Values estimated by a neural network for known or invented materials (not first-principles results):

We ran ML-r2SCAN+rVV10 on NaGe3SbTe5 (space group R3m) and found that its effective mass (holes) is 0.44 m_e. When a Sb_Ge center in orthorhombic Cu2CdGeSe2S2 (space group Fmm2) (in the growth that favours it most) is calculated with ML-r2SCAN with HSE06 band edges (remark: further charges may be stable), the defect formation energy at mid-gap is 1.17 eV. When tetragonal AuInHfO5 (space group I4mm) is calculated with ML-r²SCAN, the electron effective mass is 0.76 m_e. We ran an ML model of the study of adsorption in HSE06 (starting from r2SCAN's structures) on orthorhombic EuSi4(101) (space group Pnma) and found that its HSE06 ΔE_ads(O) is -1.41 eV. We ran ML-r²SCAN on amorphous Fe57Co31P12 (remark: a learned potential made the glass; the modulus is about 15% above a fully relaxed glass's) and found that its Young's modulus of elasticity is 153 GPa. When monoclinic PdH6C4O4(001) (space group P21/m) (from the bulk band edges) is calculated with ML-HSE, the E_vac − E_VBM is 5.79 eV. When a-Hf0.6Sc0.4O1.1N0.47 deposited on GaN is calculated with ML-r2SCAN with hybrid band edges (remark: a learned potential made the glass; this method failed a lab check), the conduction-edge offset (Hf0.6Sc0.4O1.1N0.47 relative to GaN) is 1.09 eV. We ran ML-r2SCAN+rVV10 with HSE06 band edges on the SnO2(100) [P42/mnm]/MnF2(100) [P42/mnm] heterointerface, lattice match 2 and found that its hole barrier from SnO2 into MnF2 is -0.99 eV.